Machine-learning estimates, not calculations

monoclinic ZrO2 (P21/c), C on Zr's site next to N on O's site; ML-predicted DFT-HSE06; complex binding energy (positive = bound) for C_{Zr}^-2 + N_{O}^-1 → (C_{Zr}–N_{O})^-3: 0.36 eV
4H-CSi, B_{Si}-Se_{Si}; ML-predicted DFT-HSE06; complex binding energy (positive = bound) for B_{Si}^-1 + Se_{Si}^+2 → (B_{Si}–Se_{Si})^+1: 1.07 eV
HfO2 (Pca21), La_{Hf}-Se_{O}; surrogate DFT-HSE06; complex binding energy (positive = bound) for La_{Hf}^-1 + Se_{O}^+4 → (La_{Hf}–Se_{O})^+3: 1.23 eV